Calculated results with some random noise added

At the approximate HSE06 level, a complex of Zn at a Ga site and substitutional Zn on the Ga sublattice in β-Ga2O3 (remark: the host may rearrange around Zn_Ga–Zn_Ga(+1)) shows a binding energy of the complex formed via Zn_Ga(0) + Zn_Ga(+1) → Zn_Ga–Zn_Ga(+1) of 0.66 eV.
At the approximate HSE06 level, the Al_Ge-F_i pair in diamond-cubic Ge in Fd-3m shows a charge-neutral pair binding energy of 1.74 eV.
At the approximate HSE06 level, the Al_Si-N_C complex in 4H-SiC shows a pair binding energy for a Fermi level at the conduction band's bottom of 0.67 eV.
According to approximate HSE06, the first-neighbour pair formed by the Na-on-Mg substitution and the Li_Mg substitutional defect in rock-salt MgO has a binding energy of the -1 complex of 0.22 eV.
According to approximate HSE06, W on In's site next to a vacancy of In in crystalline InGaZnO4, with Ga and Zn ordered in rows (remark: the host may rearrange around v_In(0)) has a binding energy in the neutral charge state of 7.3 eV.
According to approximate HSE06, a nearest-neighbor pair of Hf at a Si site and a Ge atom occupying a Si site in alpha-quartz SiO2 in P3221 has a binding energy (positive if they attract) (Fermi level at mid-gap) of -0.32 eV.
At the approximate HSE06 level, a complex of B replacing a Be atom and a F_O substitution in wurtzite BeO (remark: B_Be–F_O can rearrange into a lower defect) shows a binding energy (positive if they attract) (between neutral defects) of 2.95 eV.
According to approximate HSE06, the nearest-neighbour pair of one Si atom in place of a host Ge atom and a vacancy on the Ge sublattice in rutile GeO2 in P42/mnm (remark: the host may rearrange around Si_Ge–v_Ge(0); Si_Ge–v_Ge can rearrange into a lower defect; v_Ge(0) can rearrange into a lower defect; the host may rearrange around v_Ge(0); v_Ge can rearrange into a lower defect) has a binding energy for Si_Ge(0) + v_Ge(0) → Si_Ge–v_Ge(0) of 0.17 eV.
According to approximate HSE06, a single P vacancy paired with an interstitial H atom at nearest-neighbour distance in zinc-blende GaP (remark: v_P–H_i can rearrange into a lower defect; v_P can rearrange into a lower defect) has a binding energy with pair and constituents neutral of 2.26 eV.
At the approximate HSE06 level, Ag occupying one Zn site and substitutional Cl on the S site on neighbouring sites in zinc-blende ZnS in F-43m shows a Fermi-level-dependent binding energy at the conduction band's bottom of 0.56 eV.
At the approximate HSE06 level, an O vacancy beside Al in place of one Hf atom in monoclinic HfO2 shows a binding energy (positive if they attract) (Al_Hf(-1) + v_O(-1) → Al_Hf–v_O(-2)) of -0.17 eV.
According to approximate HSE06, a nearest-neighbor pair of a V_Te vacancy and substitutional indium on the cadmium sublattice in zinc-blende CdTe has a defect-pair binding energy for In_Cd(+1) + v_Te(+2) → In_Cd–v_Te(+3) of -1.19 eV.